Estimates for ideal, clean interfaces

InNbO4(010) deposited on Zr3GeO8(001) by ML-predicted r²SCAN+rVV10 => work of separation 2.48 J m⁻²
TiAl3(101) deposited on HfMo2(111) by ML-predicted r²SCAN+rVV10 => work of separation 4.56 J m⁻²
PtAl(110) deposited on Co2Si(100) by ML-predicted r²SCAN+rVV10 => work of separation 3.99 J m⁻²
Pm-3m YPt3(111) on R-3m Sb(0001) by ML-predicted r²SCAN+rVV10 => work of separation 1.67 J m⁻²
P6/mmm BaAg5(0001) on P-3m1 CaMg2N2(0001) by ML-predicted r²SCAN+rVV10 (remark: this method failed a lab check: work of separation) => work of separation 1.15 J m⁻²
SrTl(111) deposited on AuSn4(001) by ML-predicted r²SCAN+rVV10 => work of separation 1.45 J m⁻²
P6/mmm YCu5(11-21) on I-42m V3S(100) by ML-predicted r²SCAN+rVV10 => work of separation 2.97 J m⁻²
Nb21S8(110) deposited on AuZn(100) by ML-predicted r²SCAN+rVV10 => work of separation 3.7 J m⁻²
TaB(001) deposited on MoSe2(0001) by ML-predicted r²SCAN+rVV10 (remark: this method failed a lab check: work of separation) => work of separation 1.03 J m⁻²
CoGe(100) deposited on V3Sn(100) by ML-predicted r²SCAN+rVV10 => work of separation 3.99 J m⁻²
AcCl3(10-10) deposited on CaSb2O6(11-20) by ML-predicted r²SCAN+rVV10 => work of separation 0.78 J m⁻²
CuS2(110) deposited on Cs2ZrCl6(110) by ML-predicted r²SCAN+rVV10 (remark: this method failed a lab check: work of separation) => work of separation 0.19 J m⁻²
R-3c NdAlO3(11-20) on P21/m ZrSe3(001) by ML-predicted r²SCAN+rVV10 => work of separation 0.52 J m⁻²
Fm-3m Au(110) on R-3m Sb2Te3(0001) by ML-predicted r²SCAN+rVV10 (remark: this method failed a lab check: work of separation) => work of separation 0.97 J m⁻²
Au(111) on SrF2(110) (fluorite structure) by ML-predicted r²SCAN+rVV10 (remark: this method failed a lab check: a work of adhesion's change between two substrates) => work of separation 0.43 J m⁻²
Tl(0001) deposited on ThRh3(111) by ML-predicted r²SCAN+rVV10 => work of separation 2.23 J m⁻²
YSe(100) deposited on CoAsS(100) by ML-predicted r²SCAN+rVV10 (remark: this method failed a lab check: work of separation) => work of separation 2.06 J m⁻²
Pt3Si(11-1) deposited on MoC(11-20) by ML-predicted r²SCAN+rVV10 => work of separation 4.46 J m⁻²
Pt3Si(10-1) deposited on Sr2TiO4(001) by ML-predicted r²SCAN+rVV10 (remark: this method failed a lab check: work of separation) => work of separation 1.78 J m⁻²
Na(110)/YF3(111) (β-YF3 structure) stack by ML-predicted r²SCAN+rVV10 (remark: this method failed a lab check: a work of adhesion's change between two substrates) => work of separation 0.6 J m⁻²
P6/mmm YSi2(10-10) on F-43m DyNiSb(100) by ML-predicted r²SCAN+rVV10 (remark: this method failed a lab check: work of separation) => work of separation 2.18 J m⁻²
ScB12(111) deposited on CoGa3(111) by ML-predicted r²SCAN+rVV10 => work of separation 2.98 J m⁻²
Pm-3m TiRu(100) on F-43m CdTe(100) by ML-predicted r²SCAN+rVV10 (remark: this method failed a lab check: work of separation) => work of separation 2.31 J m⁻²
Ni2In3(01-11) deposited on SnSe(010) (Cmcm) by ML-predicted r²SCAN+rVV10 (remark: this method failed a lab check: work of separation) => work of separation 0.9 J m⁻²